Machine-learning estimates, not calculations

| crystal | theory | work of separation [J/m²] |
|---|---|---|
| I4mm BaSrTi2O6(100) [perovskite (110)] on Fm-3m Mg2Ge(110) | surrogate r2SCAN+rVV10 | 1.68 |